These calculated values have been blurred a little, so none is exact

Within approximate HSE06, N on the B sublattice and Be at a site normally held by B side by side in h-BN is found to have a transition level above valence band (+1/0) of 1.62 eV.
Sn on Si's site next to interstitial H in α-quartz SiO2 was studied in approximate HSE06, where its binding energy for all-neutral constituents equals 1.44 eV.